# Approximate values from a learned model for known or invented materials (not simulated directly)

[ML-HSE06 + spin-orbit coupling] interface of GaP0.6875As0.3125 with Ga0.9375In0.0625Sb, (001) orientation, at the in-plane lattice constant of GaAs (remark: this method failed a lab check): valence-band offset (GaAs0.3125P0.6875 minus In0.0625Ga0.9375Sb) = -1.31 eV
[ML-HSE06 + spin-orbit coupling] interface of AlP0.5625As0.4375 with AlP, (001) orientation, at the in-plane lattice constant of GaP (remark: this method failed a lab check): valence-band offset (AlAs0.4375P0.5625 minus AlP) = 0.38 eV
[ML-HSE06 + spin-orbit coupling] interface of Hg0.3125Zn0.6875Se0.375Te0.625 with MgTe0.5625S0.4375, (001) orientation, at the in-plane lattice constant of CdS0.5Te0.5 (remark: this method failed a lab check): valence-band offset (Hg0.3125Zn0.6875Se0.375Te0.625 minus MgS0.4375Te0.5625) = 0.81 eV
[ML-HSE06 + spin-orbit coupling] AlAs0.3125Sb0.6875/In0.5625Al0.1875Ga0.25As on InAs(001) (remark: this method failed a lab check): valence-band offset (AlAs0.3125Sb0.6875 minus In0.5625Al0.1875Ga0.25As) = 0.05 eV
[ML-HSE06 + spin-orbit coupling] interface of In0.125Ga0.875As0.125P0.875 with InSb, (110) orientation, at the in-plane lattice constant of GaSb (remark: this method failed a lab check): valence-band offset (In0.125Ga0.875As0.125P0.875 minus InSb) = -0.83 eV
[ML-HSE06 + spin-orbit coupling] interface of Ge0.5Si0.5 with Si0.28125Ge0.59375Sn0.125, (001) orientation, at the in-plane lattice constant of Ge (remark: this method failed a lab check): valence-band offset (Si0.5Ge0.5 minus Si0.28125Ge0.59375Sn0.125) = -0.28 eV
[ML-HSE06 + spin-orbit coupling] ZnSe/In0.1875Al0.8125P on GaAs(001) (remark: this method failed a lab check): valence-band offset (ZnSe minus In0.1875Al0.8125P) = -0.12 eV
[ML-HSE06 + spin-orbit coupling] interface of In0.1875Ga0.8125As0.625Sb0.375 with In0.4375Al0.0625Ga0.5As, (001) orientation, at the in-plane lattice constant of In0.375Al0.625As (remark: this method failed a lab check): valence-band offset (In0.1875Ga0.8125As0.625Sb0.375 minus In0.4375Al0.0625Ga0.5As) = 0.45 eV
[ML-HSE06 + spin-orbit coupling] interface of Cd0.9375Zn0.0625Se with In0.375Al0.625As0.25Sb0.75, (001) orientation, at the in-plane lattice constant of Al0.125Ga0.875Sb (remark: this method failed a lab check): valence-band offset (Zn0.0625Cd0.9375Se minus In0.375Al0.625As0.25Sb0.75) = -1.15 eV
[ML-HSE06 + spin-orbit coupling] GaN/In0.0625Al0.9375N on AlN(10−10) (remark: this method failed a lab check): valence-band offset (GaN minus In0.0625Al0.9375N) = 0.77 eV
[ML-HSE06 + spin-orbit coupling] interface of MgSe0.75S0.25 with CdTe0.25Se0.75, (110) orientation, at the in-plane lattice constant of GaSb (remark: this method failed a lab check): valence-band offset (MgS0.25Se0.75 minus CdSe0.75Te0.25) = -1.19 eV
[ML-HSE06 + spin-orbit coupling] interface of Ga0.75In0.25Sb with Al0.5In0.5P, (001) orientation, at the in-plane lattice constant of InAs (remark: this method failed a lab check): valence-band offset (In0.25Ga0.75Sb minus In0.5Al0.5P) = 1.07 eV
[ML-HSE06 + spin-orbit coupling] InP/Al0.5625Ga0.4375As0.4375Sb0.5625 on GaSb(001) (remark: this method failed a lab check): valence-band offset (InP minus Al0.5625Ga0.4375As0.4375Sb0.5625) = -0.48 eV
[ML-HSE06 + spin-orbit coupling] interface of AlSb0.375As0.625 with Cd0.3125Hg0.6875Se, (001) orientation, at the in-plane lattice constant of InP (remark: this method failed a lab check): valence-band offset (AlAs0.625Sb0.375 minus Hg0.6875Cd0.3125Se) = 0.15 eV
[ML-HSE06 + spin-orbit coupling] interface of Al0.3125In0.6875As with AlP, (001) orientation, at the in-plane lattice constant of InP (remark: this method failed a lab check): valence-band offset (In0.6875Al0.3125As minus AlP) = 0.51 eV
[ML-HSE06 + spin-orbit coupling] interface of InP with Hg0.25Zn0.75S0.0625Se0.9375, (001) orientation, at the in-plane lattice constant of InP (remark: this method failed a lab check): valence-band offset (InP minus Hg0.25Zn0.75S0.0625Se0.9375) = 0.10 eV